At the ML-r²SCAN level, Ti$_{2}$CaO$_{5}$ (space group Cmcm, orthorhombic) shows an average sound speed v$_{avg}$ of 4.33 km s⁻¹. At the ML-r²SCAN level, AgPdCaGe$_{2}$ (space group I$\bar{4}$m2, tetragonal) shows a plasma frequency along the direction where it is highest of 6.04 eV.